Surrogate-model predictions (not calculations).

formula & space group & theory & remark & result \\
\hline
melt-quenched amorphous SbTeSe (atomic ratio Sb:Te:Se = 20:54:26) & - & ML-r2SCAN+D3 & a learned potential made the glass & E$_{form}$ 0.00 eV/atom \\
Fm-3m KI(100) on P21/c TiO2(10-1), fit 2 & - & ML-r2SCAN+rVV10 with HSE06 band edges & - & ΔE$_{v}$ (KI relative to TiO$_{2}$) 1.36 eV \\
melt-quenched amorphous Si–Mg–Sc–O (21.6 at.% Si, 8.2 at.% Mg, 7.5 at.% Sc and 62.7 at.% O) & - & ML-r²SCAN & a learned potential made the glass & E$_{form}$ -3.06 eV/atom \\
MgHg2O3 & Cmc21 & ML-r2SCANh & - & ΔH$_{f}$ -1.16 eV/atom \\